Machine-learning estimates, not calculations

Calculations on Fe<sub>3</sub>Al<sub>2</sub>Si<sub>4</sub>(010) covered by MoGe<sub>2</sub>(001) with ML-estimated r2SCAN+rVV10 yield an interfacial work of separation of 3.19 J/m^2.
With ML-estimated r2SCAN+rVV10, we obtain for Fm-3m Ir2P(100) on P42/nmc Zn3P2(001) (remark: this method failed a lab check: work of separation) an interfacial work of separation of 3.77 J/m^2.
With ML-estimated r2SCAN+rVV10, we obtain for R-3m PtCoO2(0001) on P4/mmm FePt(100) an interfacial work of separation of 5.28 J/m^2.
Calculations on Ta(110) on MoN(10−11) (δ-MoN structure) with ML-estimated r2SCAN+rVV10 (remark: this method has passed no lab check, and failed one on pairs that react) yield an interfacial work of separation of 4.62 J/m^2.
Calculations on Re(0001) on PbWO<sub>4</sub>(101) with ML-estimated r2SCAN+rVV10 (remark: this method failed a lab check: a work of adhesion's change between two substrates) yield an interfacial work of separation of 0.81 J/m^2.
Calculations on I4/mmm La2O2Te(103) on R-3m KLaS2(10-14) with ML-estimated r2SCAN+rVV10 yield an interfacial work of separation of 0.95 J/m^2.
Calculations on Sm<sub>2</sub>O<sub>2</sub>S(0001) covered by NbIr(110) with ML-estimated r2SCAN+rVV10 (remark: this method failed a lab check: work of separation) yield an interfacial work of separation of 2.17 J/m^2.
With ML-estimated r2SCAN+rVV10, we obtain for Ni(001) on Nb<sub>2</sub>O<sub>5</sub>(111) (remark: this method failed a lab check: a work of adhesion's change between two substrates) an interfacial work of separation of 1.71 J/m^2.